Estimates for ideal, clean interfaces

With estimated r2SCAN+rVV10, we obtain for orthorhombic BaCeO₃(001) on top of orthorhombic BaPbO₃(100) a work of separation of 2.7 J/m². Calculations on orthorhombic V₂B₃(010) on top of orthorhombic BeSiN₂(010) with estimated r2SCAN+rVV10 (remark: this method failed a lab check: work of separation) yield a work of separation of 2.8 J/m².